Q: What does ML-DFT-HSE06 give for Cr1 K2 Li1 O6 [Fm-3m]?
A: The estimated smallest direct gap including spin–orbit coupling (SOC) is 2.30 eV.

Task: estimate the ML-r2SCAN+U shifted to the HSE06 gap result for F22 In4 Sr3 V4 [P1].
Answer: long-wavelength refractive index 1.76

Task: estimate the ML-DFT-r2SCAN result for La2 N2 Te1 [C2/c].
Answer: elastic stiffness constant C12 45 GPa

Q: What does ML-DFT-r2SCAN give for NaTl(SO4)2 [P21/m]?
A: The estimated lowest direct bandgap is 2.56 eV.

Q: What does ML-r2SCAN+rVV10 shifted to the HSE06 gap give for Br6 Ca1 Os1 [R-3m]?
A: The direct absorption coefficient at 589 nm is 4.7 per μm.

Q: What does ML-r2SCAN+rVV10 with HSE06 band edges give for Ca on Sb's site in CaGeSb2 [I-42d] (in the growth that favours it most) (remark: further charges may be stable)?
A: The formation energy at the VBM for charge state -1 is 2.06 eV.

Task: estimate the ML-DFT-r2SCAN result for Co1 Mn2 S4 [Fd-3m].
Answer: spectral reflectance R(λ) at 650 nm 32.0 %

Task: estimate the ML-DFT-r2SCAN result for potassium fluorotitanate [P-3m1].
Answer: F_vib including zero-point energy at 298 K 2 meV/atom